Calculated results with some random noise added

approximate r2SCAN predicts that the interstitial H atom in charge state +1 in β-Si3N4 has a hopping barrier for long-range diffusion (along [0 0 1]) of 1.22 eV. approximate HSE06 gives O in place of one F atom in alpha-CaF2 (remark: the host may rearrange around O_F(+1)) a +1/0 charge-state transition energy above the VBM of 1.83 eV. approximate HSE06 gives Al at a site normally held by Ga as a nearest neighbour of substitutional Li on the Ga site in β-Ga2O3 an energy gain upon Al_Ga(0) + Li_Ga(-1) → Al_Ga–Li_Ga(-1) of 0.44 eV. approximate HSE06 gives a N atom occupying a S site paired with substitutional Se on the S sublattice in bulk 2H-MoS2 (remark: N_S–Se_S(-1) has its parts in two layers) an energy gain upon N_S(-1) + Se_S(0) → N_S–Se_S(-1) of -0.37 eV. approximate HSE06 predicts that Sn on Ga's site next to a vacancy of N in wurtzite GaN has a binding energy (positive if they attract) (Sn_Ga(+1) + v_N(+1) → Sn_Ga–v_N(+2)) of 0.55 eV. approximate HSE06 predicts that a complex of a hydrogen atom at an interstitial site and a hydrogen interstitial in zircon-type ZrSiO4 has a pair binding energy for a Fermi level at mid-gap of -0.18 eV. approximate HSE06 predicts that Al in place of one Si atom paired with a Ni interstitial in silicon (remark: at or just beyond a band edge in HSE06) has a depth of the +1/0 level below the CBM of 0.67 eV. approximate HSE06 predicts that boron in place of one aluminum atom next to a V_Al vacancy in wurtzite AlN in P63mc (remark: B_Al–v_Al(+3) can rearrange into a lower defect; the host may rearrange around B_Al–v_Al(+3); B_Al–v_Al can rearrange into a lower defect; v_Al can rearrange into a lower defect) has a binding energy (positive if they attract) (B_Al(+1) + v_Al(+1) + h⁺ → B_Al–v_Al(+3)) of 0.1 eV. approximate HSE06 predicts that the Si-on-C substitution immediately neighbouring an extra C atom between lattice sites in 4H-SiC (remark: Si_C–C_i(+4) has rearranged away from the named sites; Si_C–C_i(+4) may not be converged; Si_C–C_i(+2) has rearranged away from the named sites) has a position of the +4/+2 level above the VBM of 1.52 eV. approximate HSE06 gives a complex of the La_Hf substitutional defect and one La atom in place of a host Hf atom at nearest-neighbour separation in HfZrO4 in Pc (an ordered alloy) (remark: the host may rearrange around La_Hf–La_Hf(0); La_Hf–La_Hf can rearrange into a lower defect) a pair binding energy at total charge 0 of 0.69 eV. approximate HSE06 predicts that the Ca_La-Sr_La complex in rhombohedral LaAlO3 has a binding energy (positive if they attract) (between neutral defects) of 0.91 eV. approximate HSE06 predicts that F substituting for O and F at a site normally held by O side by side in orthorhombic Si2N2O has a +2/0 level, VBM-referenced of 3.08 eV.